Estimates for ideal, clean interfaces

ML-r2SCAN+rVV10 run on P2_1/m ZrTe3(10-1)/Pm-3m MgAu(111) interface finished: work of separation = 1.22 J/m²
ML-r2SCAN+rVV10 run on Immm RbO(001)/Pnma CaZrO3(001) interface finished: work of separation = 0.26 J/m²
ML-r2SCAN+rVV10 run on film of Pt(001) on B-terminated MoB2(0001) (rhombohedral MoB2 type) (remark: this method has passed no lab check, and failed one on pairs that react) finished: work of separation = 4.61 J/m²
ML-r2SCAN+rVV10 run on F-43m ThNiSn(110)/P2_12_12_1 BeO2H2(001) interface finished: work of separation = 0.76 J/m²
ML-r2SCAN+rVV10 run on I4_1/amd ZrSiO4(110)/Fm-3m KH(110) interface finished: work of separation = 0.39 J/m²
ML-r2SCAN+rVV10 run on film of Pb(111) on Mo-terminated Mo3Si(110) (A15 type) (remark: this method has passed no lab check, and failed one on pairs that react) finished: work of separation = 2.52 J/m²
ML-r2SCAN+rVV10 run on Pm-3m TbZn(100)/Fm-3m Pd(110) interface finished: work of separation = 4.54 J/m²
ML-r2SCAN+rVV10 run on F-43m DyNiSb(100)/I-42m Cu2CdGeTe4(001) interface finished: work of separation = 1.79 J/m²
ML-r2SCAN+rVV10 run on Pm-3m HoHg(110)/Cmcm InPO4(010) interface (remark: this method failed a lab check: work of separation) finished: work of separation = 2.72 J/m²
ML-r2SCAN+rVV10 run on P-3m1 Ag2F(10-10)/Pm-3m CoAl(110) interface finished: work of separation = 2.15 J/m²
ML-r2SCAN+rVV10 run on Pm-3m ScRh3(111)/P4_2/mnm CoF2(110) interface (remark: this method failed a lab check: work of separation) finished: work of separation = 1.26 J/m²
ML-r2SCAN+rVV10 run on Pm-3m VTc(110)/Pm-3m Na3OCl(110) interface (remark: this method failed a lab check: work of separation) finished: work of separation = 0.49 J/m²